## La$_4$RhRu$_3$ [P4/mmm]
ML-r2SCAN results
cohesive energy with spin-orbit coupling: 5.13 eV/atom